Estimated by a model fitted to DFT

The nearest-neighbour pair of Cl occupying one O site and Sr on the Ga sublattice in β-Ga2O3 [C2/m] was studied in ML-estimated HSE06, where its binding energy (Fermi level at the host's own trapped hole's level) equals 0.11 eV.
Within ML-HSE06, an extra Fe atom between lattice sites with one S atom in place of a host Si atom as its nearest neighbour in diamond cubic Si [Fd-3m] is found to have a complex binding energy for total charge 0 of 0.96 eV.
Within estimated HSE06, a complex of a single Fe atom replacing Al and Fe occupying one Al site at nearest-neighbour separation in α-Al2O3 is found to have a binding energy associated with Fe_Al(0) + Fe_Al(0) → Fe_Al–Fe_Al(0) of 0.29 eV.
The oxygen vacancy beside a Hf_O substitution in baddeleyite-type HfO2 was studied in ML-predicted HSE06, where its complex binding energy with E_F at the conduction band's bottom equals 1.44 eV.
A vacant Si site next to a Cr atom at an interstitial site in alpha-quartz SiO2 [P3221] was studied in ML-estimated HSE06, where its binding energy (positive if they attract) (between neutral defects) equals 7.01 eV.
Within ML-predicted HSE06, the Cd_Ga-O_i pair in wurtzite GaN is found to have a defect-pair binding energy for Cd_Ga(0) + O_i(+1) → Cd_Ga–O_i(+1) of 0.71 eV.
The nearest-neighbour pair of a vacancy left by a missing N atom and substitutional Te on the N site in w-AlN was studied in ML-HSE06, where its energy lowering upon pairing, Te_N(+1) + v_N(+2) → Te_N–v_N(+3) equals -0.07 eV.
Within ML-HSE06, Te substituting for O with Ba at a site normally held by Zr as its nearest neighbour in HfZrO4 [Pc] (an ordered alloy) is found to have a defect-pair binding energy for Ba_Zr(0) + Te_O(+2) → Ba_Zr–Te_O(+2) of 2.63 eV.
Ga on Si's site next to Ge on C's site in 4H-SiC was studied in ML-predicted HSE06, where its neutral-state association energy equals 0.85 eV.
Within surrogate HSE06, Ga on Zr's site next to W on Zr's site in monoclinic ZrO2 is found to have a binding energy when E_F lies at mid-gap of 0.74 eV.
A nitrogen atom occupying a sulfur site next to interstitial sodium in molybdenite (MoS2) [P63/mmc] was studied in ML-estimated HSE06, where its binding energy when E_F lies at the valence band's top equals 0.44 eV.